Estimates, from a fitted model

<!-- RbNb0.76Ta0.24O3 ML-estimated relative permittivity: 68 -->
<!-- Ga2ErO5 ML-estimated relative permittivity: 10.3 -->
<!-- Rh3YBa4S10 (space group #8) ML-estimated relative permittivity: 25.2 -->
<!-- In2NbSrS2N3 ML-estimated relative permittivity: 10.8 -->
<!-- Ba0.88Ni0.12ZrO3 ML-estimated relative permittivity: 16.7 -->